According to an ML model of a dielectric-dependent hybrid + spin-orbit coupling, the KNbO3/BiScO3 heterojunction (substrate: Ca0.5Pb0.5Zr0.5Ge0.5O3(001)) (remark: this method failed a lab check) has a VBO (KNbO3 − BiScO3) of -0.75 eV.

According to ML-r2SCAN, the neutral oxygen vacancy (V_O) in KLiSeO3·2H2O [P1] (O-rich) has a ΔEf of 2.59 eV.